ML-DFT (r2SCAN) gives VNaO<sub>3</sub> (Cc, no. 9) an electronic permittivity of 4.18.
ML-DFT (r2SCAN) gives C<sub>16</sub>H<sub>10</sub>FNOS (P-1, no. 2) an electronic permittivity by r2SCAN of 3.26.
ML-DFT (r2SCAN) predicts that AlMgO<sub>3</sub> (R3, no. 146) has an electronic permittivity of 3.27.
ML-DFT (r2SCAN) predicts that K4La3BiO8 (R-3m) has an electronic permittivity of 3.87.
ML-hybrid DFT (HSE06) gives BaCa2AcAs2P (Pc) an electronic permittivity of 8.1.
ML-DFT (r2SCAN) predicts that MgCa<sub>2</sub>Li<sub>4</sub>Si<sub>2</sub>N<sub>6</sub> (C2/m, no. 12) has an electronic permittivity of 4.41.
ML-hybrid DFT (HSE06) gives CaFe2TeS2 (Pmmn) an electronic permittivity of 8.1.
ML-DFT (r2SCAN) predicts that BeSrF<sub>4</sub> (I4<sub>1</sub>/a, no. 88) has an electronic permittivity by r2SCAN of 2.07.
ML-DFT (r2SCAN) gives Li<sub>3</sub>PO<sub>4</sub> (P-43m, no. 215) an electronic permittivity by r2SCAN of 2.41.
ML-r²SCAN+rVV10 and HSE06 gives ScKS<sub>2</sub> (R-3m, no. 166) an electronic permittivity of 4.93.
ML-DFT (r2SCAN) gives Ac(BH4)3 (Fm-3c) an electronic permittivity by r2SCAN of 2.60.
ML-r²SCAN and r²SCAN+rVV10 gives Cd<sub>3</sub>Zn<sub>2</sub>BeSe<sub>6</sub> (I4<sub>1</sub>/amd, no. 141) an electronic permittivity of 6.86.